Surrogate-model predictions

surrogate r2SCAN+rVV10 predicts that Cmcm YGe3 (001)/Im-3m chromium (111) has a work of separation per unit area of 3.21 J m⁻². surrogate r2SCAN+rVV10 predicts that Pm-3n V3Sb(100) on R-3 CaMgC2O6(10-14) (remark: this method failed a lab check: work of separation) has a work of separation per unit area of 1.11 J m⁻². surrogate r2SCAN+rVV10 predicts that ruthenium (0001) on lithium phosphate (110) (remark: this method failed a lab check: a work of adhesion's change between two substrates) has an interface separation energy of 0.8 J m⁻². surrogate r2SCAN+rVV10 predicts that R-3m RbNdS2(10-14) on R3m RbIO3(11-20) has a work of separation per unit area of 0.5 J m⁻². surrogate r2SCAN+rVV10 predicts that R-3m B6P(0001) on P-3m1 Sm2O2S(0001) has a work of separation per unit area of 2.41 J m⁻². surrogate r2SCAN+rVV10 gives scandium (0001) on TiAl-terminated Ti3AlC (001) (remark: this method has passed no lab check, and failed one on pairs that react) an interface separation energy of 3.02 J m⁻². surrogate r2SCAN+rVV10 gives Pm-3m yttrium hexaboride (111)/P-3m1 platinum diselenide (0001) a work of separation per unit area of 0.67 J m⁻². surrogate r2SCAN+rVV10 gives Fm-3m aluminum (100)/P-3m1 neodymium oxide (0001) (remark: this method failed a lab check: work of separation) a work of separation per unit area of 1.01 J m⁻². surrogate r2SCAN+rVV10 gives potassium (110) on TiO2-terminated barium titanate (001) (remark: this method failed a lab check: a work of adhesion's change between two substrates) an interface separation energy of 1.3 J m⁻². surrogate r2SCAN+rVV10 predicts that nickel monoaluminide (110) on yttrium disilicate (110) (remark: this method failed a lab check: a work of adhesion's change between two substrates) has an interface separation energy of 0.98 J m⁻². surrogate r2SCAN+rVV10 gives P3221 silica (01-11)/Fddd RuAl2 (111) a work of separation per unit area of 2.36 J m⁻². surrogate r2SCAN+rVV10 predicts that Fm-3m iridium (100)/R-3m CuRhO2 (10-14) (remark: this method failed a lab check: work of separation) has a work of separation per unit area of 2.97 J m⁻². surrogate r2SCAN+rVV10 gives Fd-3m Ti2C(110) on R-3m PdCoO2(01-12) a work of separation per unit area of 3.78 J m⁻². surrogate r2SCAN+rVV10 gives Im-3m radium (110)/Cmcm hafnium disilicide (021) a work of separation per unit area of 1.69 J m⁻². surrogate r2SCAN+rVV10 predicts that P63/mmc Ti2AlN (0001)/Pm-3m NdHg (100) has a work of separation per unit area of 3.15 J m⁻². surrogate r2SCAN+rVV10 gives I4/mmm La2BiO2(103) on Pnma Mg2SiO4(100) (remark: this method failed a lab check: work of separation) a work of separation per unit area of 1.17 J m⁻². surrogate r2SCAN+rVV10 predicts that Pm-3m FeNi3 (110)/I-42d copper gallium diselenide (101) (remark: this method failed a lab check: work of separation) has a work of separation per unit area of 2.06 J m⁻². surrogate r2SCAN+rVV10 predicts that Pm-3m Ti3AlN (111)/Fd-3m YNi2 (110) has a work of separation per unit area of 4.05 J m⁻². surrogate r2SCAN+rVV10 predicts that P63/mmc zirconium (10-11)/Pnma lead bromide (001) (remark: this method failed a lab check: work of separation) has a work of separation per unit area of 2.15 J m⁻². surrogate r2SCAN+rVV10 predicts that Pnma Ru2Si (010)/F-43m TaRuSb (110) (remark: this method failed a lab check: work of separation) has a work of separation per unit area of 4.22 J m⁻². surrogate r2SCAN+rVV10 gives Pm-3m VTc (110)/Pnma BaCu2Se2 (100) (remark: this method failed a lab check: work of separation) a work of separation per unit area of 2.74 J m⁻². surrogate r2SCAN+rVV10 predicts that P63/mmc molybdenum diselenide (0001)/P-3m1 barium magnesium niobate (01-11) has a work of separation per unit area of 0.5 J m⁻². surrogate r2SCAN+rVV10 predicts that Cmcm LaRh (111)/Fm-3m gold (100) has a work of separation per unit area of 2.64 J m⁻². surrogate r2SCAN+rVV10 predicts that tin (100) on lithium metasilicate (100) (remark: this method failed a lab check: a work of adhesion's change between two substrates) has an interface separation energy of 0.3 J m⁻².